Surrogate-model predictions

crystal  method  remark  result
β-NaFeO2-type LiGaO2(010)/Bi(0001) interface  ML-estimated r2SCAN+rVV10  this method failed a lab check: a work of adhesion's change between two substrates  interfacial cleavage energy 0.43 J/m2
Ti2GaC(0001) (P63/mmc)/MoP(0001) (P-6m2) interface  ML-estimated r2SCAN+rVV10  -  work of separation (WoS) 4.93 J/m2